| formula | symmetry | case | functional | remark | (0/+) donor level above the valence band [eV] |
|---|---|---|---|---|---|
| trigonal Mg2Al2Se5 | P-3m1 | magnesium interstitial | ML-DD-RSH-CAM | further charges may be stable | 2.42 |
| monoclinic Ca4Al2Si2O11 | C2 | lanthanum incorporated on the calcium sublattice | ML-DD-RSH-CAM | further charges may be stable | 7.39 |
| Y2Mo3O12 | Pba2 | Re on Mo's site | ML-HSE06 hybrid DFT | further charges may be stable | 3.67 |
| chalcopyrite LiAlTe2 | - | gallium incorporated on the aluminum sublattice | ML-r2SCAN+rVV10 with HSE06 band edges | further charges may be stable | 0.01 |
| cubic Zn4SeS3 | P-43m | strontium incorporated on the zinc sublattice | ML-r2SCAN with HSE06 band edges | further charges may be stable | 0.10 |
| cubic CdZn7Se8 | F-43m | aluminum incorporated on the zinc sublattice | ML-r2SCAN with HSE06 band edges | further charges may be stable | 2.17 |
| orthorhombic PbZnSe2 | Pmc2_1 | lead interstitial | ML-HSE06 hybrid DFT | further charges may be stable | 1.42 |
| Mg3CdO4 | Pm-3m | interstitial Cd | ML-HSE06 hybrid DFT | further charges may be stable | 2.74 |